YTe/BAs(110) by ML-r²SCAN -> interfacial energy 0.19 J m⁻²
Mg14GaSn (space group Amm2) by ML-r²SCAN -> ΔEf -0.01 eV atom⁻¹
ZnInAl2As3S (space group R3m) by ML-HSE06 -> ΔEf -0.60 eV atom⁻¹
AgAs2P (space group Pm-3m, #221) by ML-r²SCAN -> mean linear CTE at 300 K 18.2 10⁻⁶/K
BaHf0.5Ge0.5O3/PbSnO3 on PbZr0.75Ti0.25O3(001) by an ML model of a dielectric-dependent hybrid+SOC (remark: this method failed a lab check) -> barrier height for holes going from BaHf0.5Ge0.5O3 to PbSnO3 -0.72 eV
Co2Sb (space group P4/nmm, #129), (001) face by ML-r²SCAN -> surface energy γ 0.32 J m⁻²
Ti2WP6 (space group C222, #21) by ML-PBEsol -> bulk modulus 164 GPa
Tl2Mn3Br8 (space group Pmn21, #31), at T = 300 K by ML-r2SCAN+U+rVV10 -> kL (no isotope scattering) 0.45 W/mK
Pd2Ge/ZnO(0001) by ML-r2SCAN with HSE06 band edges (remark: this method failed a lab check) -> electron barrier height 0.16 eV
film of SrTl(110) (Pm-3m) on Ca4As2O(001) (I4/mmm) by ML-r2SCAN+rVV10 with HSE06 band edges (remark: this method failed a lab check) -> electron barrier height 0.46 eV
film of Hf2Si(001) (I4/mcm) on CsPbBr3(100) (Pm-3m) by ML-r2SCAN+rVV10 with HSE06 band edges (remark: this method failed a lab check) -> electron barrier height 0.42 eV
BaAl2Si2Ag6 (space group P-6m2, #187) by ML-r²SCAN -> modulus of rigidity (G) 30.5 GPa